Surrogate-model predictions

When the B-Be pair (B_Zr–Be_i) in m-zirconium dioxide is calculated with ML-estimated HSE, the Eb (positive if bound) for B_Zr (q = 0) + Be_i (q = +2) -> (B_Zr–Be_i) (q = +2) is 1.39 eV.
We ran surrogate HSE on the Cu-Mn pair (Cu_i–Mn_i) in 4H-silicon carbide and found that its Eb (positive if bound) for neutral pair from neutral constituents is 1.25 eV.
We ran ML-predicted r²SCAN on vacancy-mediated Cd diffusion on the Ga sublattice in gallium(III) oxide (C2/m, monoclinic) (β-phase, -4 charge state) and found that its migration barrier is 1.97 eV.
We ran surrogate HSE on N on Si's site next to interstitial Cr in diamond cubic Si (Fd-3m) (remark: shallow levels aren't counted) and found that its (+1/0) donor level above the valence band is 0.23 eV.